A fitted model's guesses for known or invented materials (not calculations):

[ML-HSE06 + spin-orbit coupling] GaAs0.3125Sb0.6875/In0.25Ga0.75As0.25Sb0.75 heterostructure, (001) orientation, at the in-plane lattice constant of In0.5Ga0.5As (remark: this method failed a lab check): electron barrier from the first layer into the second = -0.07 eV
[ML-HSE06 + spin-orbit coupling] Al0.9375Ga0.0625As0.8125P0.1875/In0.4375Al0.1875Ga0.375As heterostructure, (110) orientation, at the in-plane lattice constant of GaSb (remark: this method failed a lab check): electron barrier from the first layer into the second = -0.51 eV
[ML-HSE06 + spin-orbit coupling] In0.3125Al0.6875As0.375P0.625/In0.375Al0.625P heterostructure, (001) orientation, at the in-plane lattice constant of GaAs (remark: this method failed a lab check): electron barrier from the first layer into the second = -0.08 eV
[ML-HSE06 + spin-orbit coupling] AlAs0.5625Sb0.4375/In0.4375Ga0.5625As0.375Sb0.625 on InP(001) (remark: this method failed a lab check): electron barrier from the first layer into the second = -0.44 eV
[ML-HSE06 + spin-orbit coupling] InAs0.75P0.25/InP heterostructure, (110) orientation, at the in-plane lattice constant of GaAs (remark: this method failed a lab check): electron barrier from the first layer into the second = 0.35 eV
[ML-HSE06 + spin-orbit coupling] GaAs0.125P0.875/Hg0.0625Cd0.3125Mg0.625S on GaAs(001) (remark: this method failed a lab check): electron barrier from the first layer into the second = -0.21 eV
[ML-HSE06 + spin-orbit coupling] GaAs0.625P0.375/GaAs0.6875P0.3125 on GaAs(001) (remark: this method failed a lab check): electron barrier from the first layer into the second = -0.04 eV
[ML-HSE06 + spin-orbit coupling] Al0.6875Ga0.3125As/GaAs0.8125P0.1875 on In0.125Ga0.875As(001) (remark: this method failed a lab check): electron barrier from the first layer into the second = -0.24 eV
[ML-HSE06 + spin-orbit coupling] Al0.9375Ga0.0625As0.3125P0.25Sb0.4375/In0.75Al0.25As0.625P0.375 heterostructure, (110) orientation, at the in-plane lattice constant of Ge (remark: this method failed a lab check): electron barrier from the first layer into the second = -0.04 eV
[ML-HSE06 + spin-orbit coupling] Hg0.3125Mg0.6875S0.5Te0.5/In0.0625Al0.0625Ga0.875Sb heterostructure, (110) orientation, at the in-plane lattice constant of InAs (remark: this method failed a lab check): electron barrier from the first layer into the second = 0.29 eV
[ML-HSE06 + spin-orbit coupling] In0.875Al0.125As0.5P0.5/GaAs0.125Sb0.875 heterostructure, (110) orientation, at the in-plane lattice constant of GaSb (remark: this method failed a lab check): electron barrier from the first layer into the second = 0.48 eV
[ML-HSE06 + spin-orbit coupling] Ge/Ge heterostructure, (001) orientation, at the in-plane lattice constant of Si0.78125Ge0.21875 (remark: this method failed a lab check): electron barrier from the first layer into the second = 0.00 eV